Machine-learning estimates, not calculations

crystal; space group; system; functional; remark; charge-state transition level (2-/-) referenced to the VBM [eV]
2H-MoS2; P6_3/mmc; Re substituting for Mo paired with Mg substituting for Mo (Re(Mo)–Mg(Mo)); surrogate HSE06; shallow levels aren't counted; 0.9